Estimates for ideal, clean interfaces

cubic ScB12 (111)/cubic SrMnO3 (111) interface by ML-estimated r2SCAN+rVV10 (remark: this method failed a lab check: work of separation) → work of separation 3.3 J m⁻²
L12 NbRh3 (100)/L12 CuAu3 (110) interface by ML-estimated r2SCAN+rVV10 → work of separation 4.1 J m⁻²
tetragonal ZrH2 (101)/tetragonal WSi2 (101) interface by ML-estimated r2SCAN+rVV10 → work of separation 2.6 J m⁻²
orthorhombic PtGe2 (110)/monoclinic Ni3Sn4 (001) interface by ML-estimated r2SCAN+rVV10 → work of separation 1.7 J m⁻²
Li(110) on Ti5Si3(10−10) (Mn5Si3 structure) by ML-estimated r2SCAN+rVV10 (remark: this method has passed no lab check, and failed one on pairs that react) → work of separation 2 J m⁻²
Fd-3m HfW2(100) on Im-3m Nb(100) by ML-estimated r2SCAN+rVV10 → work of separation 5.2 J m⁻²
fluorite-structured ThO2 (111) covered by Cu (001) by ML-estimated r2SCAN+rVV10 (remark: this method failed a lab check: a work of adhesion's change between two substrates) → work of separation 1 J m⁻²
α-Al (100)/CrB-type NiB (111) interface by ML-estimated r2SCAN+rVV10 → work of separation 2.6 J m⁻²